Estimated by a model fitted to DFT

F-43m ZnSe(111)A on R-3m NaTmS2(0001) by estimated r2SCAN+rVV10 → ideal work of separation (W<sub>sep</sub>) 0.6 J/m²
hexagonal BaAgP(0001) on top of rhombohedral Fe<sub>2</sub>O<sub>3</sub>(0001) by estimated r2SCAN+rVV10 → ideal work of separation (W<sub>sep</sub>) 1.7 J/m²
tetragonal TaNi<sub>2</sub>(110) on top of cubic V<sub>3</sub>Sb(111) by estimated r2SCAN+rVV10 → ideal work of separation (W<sub>sep</sub>) 4 J/m²
Al(111)/VSi-terminated V<sub>3</sub>Si(001) interface by estimated r2SCAN+rVV10 (remark: this method has passed no lab check, and failed one on pairs that react) → separation work 3.2 J/m²
orthorhombic InPO<sub>4</sub>(011) on top of cubic MgS(100) by estimated r2SCAN+rVV10 → ideal work of separation (W<sub>sep</sub>) 1 J/m²
Fm-3m VH2(111) on P63/mmc BN(0001) by estimated r2SCAN+rVV10 (remark: this method failed a lab check: work of separation) → ideal work of separation (W<sub>sep</sub>) 0.4 J/m²
AgMg(110)/OsB<sub>2</sub>(110) interface by estimated r2SCAN+rVV10 (remark: this method has passed no lab check, and failed one on pairs that react) → separation work 2.7 J/m²
monoclinic Ta<sub>6</sub>S(001) on top of rhombohedral CaPtF<sub>6</sub>(01-12) by estimated r2SCAN+rVV10 (remark: this method failed a lab check: work of separation) → ideal work of separation (W<sub>sep</sub>) 4.4 J/m²
orthorhombic RuAs<sub>2</sub>(010) on top of rhombohedral NdAlO<sub>3</sub>(10-11) by estimated r2SCAN+rVV10 → ideal work of separation (W<sub>sep</sub>) 0.8 J/m²
rhombohedral CuAlO<sub>2</sub>(01-12) on top of orthorhombic Pb<sub>2</sub>OClF(010) by estimated r2SCAN+rVV10 → ideal work of separation (W<sub>sep</sub>) 0.6 J/m²
monoclinic PbTi<sub>3</sub>O<sub>7</sub>(100) on top of cubic CaF<sub>2</sub>(110) by estimated r2SCAN+rVV10 → ideal work of separation (W<sub>sep</sub>) 1.1 J/m²
Pm-3m TiIr3(100) on I-4 ZnIn2Te4(100) by estimated r2SCAN+rVV10 (remark: this method failed a lab check: work of separation) → ideal work of separation (W<sub>sep</sub>) 2.4 J/m²
P-6m2 TaN(10-10) on P63/mmc YSF(0001) by estimated r2SCAN+rVV10 (remark: this method failed a lab check: work of separation) → ideal work of separation (W<sub>sep</sub>) 0.7 J/m²
cubic Pd(111) on top of rhombohedral PtCoO<sub>2</sub>(0001) by estimated r2SCAN+rVV10 → ideal work of separation (W<sub>sep</sub>) 5.2 J/m²
hexagonal Ti<sub>2</sub>AlN(0001) on top of cubic VRh<sub>3</sub>(110) by estimated r2SCAN+rVV10 → ideal work of separation (W<sub>sep</sub>) 5.5 J/m²
Re(0001)/HfGeO<sub>4</sub>(112) interface by estimated r2SCAN+rVV10 (remark: this method failed a lab check: a work of adhesion's change between two substrates) → separation work 2.2 J/m²
Pm-3m Ca3SnO(100) on P21/c La2SiO5(10-1) by estimated r2SCAN+rVV10 → ideal work of separation (W<sub>sep</sub>) 0.8 J/m²
tetragonal Zr<sub>2</sub>Ni(110) on top of rhombohedral NiTiO<sub>3</sub>(10-11) by estimated r2SCAN+rVV10 (remark: this method failed a lab check: work of separation) → ideal work of separation (W<sub>sep</sub>) 3.3 J/m²
hexagonal HfB<sub>2</sub>(10-11) on top of orthorhombic SrSnO<sub>3</sub>(010) by estimated r2SCAN+rVV10 (remark: this method failed a lab check: work of separation) → ideal work of separation (W<sub>sep</sub>) 2.7 J/m²
orthorhombic KCuO<sub>2</sub>(110) on top of orthorhombic Ag<sub>2</sub>GeS<sub>3</sub>(100) by estimated r2SCAN+rVV10 → ideal work of separation (W<sub>sep</sub>) 0.3 J/m²
tetragonal W<sub>2</sub>B(001) on top of tetragonal AlInP<sub>2</sub>(112) [zincblende (110)] by estimated r2SCAN+rVV10 (remark: this method failed a lab check: work of separation) → ideal work of separation (W<sub>sep</sub>) 3.4 J/m²
P63/mmc Pt2B(0001) on P21/c MoO2(100) by estimated r2SCAN+rVV10 → ideal work of separation (W<sub>sep</sub>) 1.5 J/m²
cubic Ca(110) on top of orthorhombic BaSiN<sub>2</sub>(010) by estimated r2SCAN+rVV10 (remark: this method failed a lab check: work of separation) → ideal work of separation (W<sub>sep</sub>) 0.5 J/m²
orthorhombic AuSn<sub>4</sub>(110) on top of tetragonal NbP(001) by estimated r2SCAN+rVV10 → ideal work of separation (W<sub>sep</sub>) 3 J/m²
cubic CdTe(111)B on top of rhombohedral CaMgC<sub>2</sub>O<sub>6</sub>(10-14) by estimated r2SCAN+rVV10 → ideal work of separation (W<sub>sep</sub>) 0.4 J/m²
cubic Bi<sub>2</sub>Ir<sub>2</sub>O<sub>7</sub>(100) on top of cubic MgSc<sub>2</sub>S<sub>4</sub>(100) by estimated r2SCAN+rVV10 (remark: this method failed a lab check: work of separation) → ideal work of separation (W<sub>sep</sub>) 2 J/m²
cubic Li<sub>2</sub>AgSb(110) on top of orthorhombic SrSnO<sub>3</sub>(001) by estimated r2SCAN+rVV10 → ideal work of separation (W<sub>sep</sub>) 1.2 J/m²
I4/mmm WSi2(001) on I-42m Cu2HgGeS4(110) by estimated r2SCAN+rVV10 (remark: this method failed a lab check: work of separation) → ideal work of separation (W<sub>sep</sub>) 1.7 J/m²
TiSi<sub>2</sub>(001) (Cmcm) on top of tetragonal Ti<sub>5</sub>Se<sub>4</sub>(110) by estimated r2SCAN+rVV10 → ideal work of separation (W<sub>sep</sub>) 1.8 J/m²
cubic Cu(111) on top of rhombohedral Sr<sub>2</sub>NBr(10-14) by estimated r2SCAN+rVV10 (remark: this method failed a lab check: work of separation) → ideal work of separation (W<sub>sep</sub>) 1.1 J/m²
cubic Al(111) on top of orthorhombic Zr<sub>3</sub>AlN(001) by estimated r2SCAN+rVV10 → ideal work of separation (W<sub>sep</sub>) 2.5 J/m²
tetragonal Mo<sub>5</sub>Si<sub>3</sub>(110) on top of cubic V<sub>3</sub>Ge(100) by estimated r2SCAN+rVV10 → ideal work of separation (W<sub>sep</sub>) 4.3 J/m²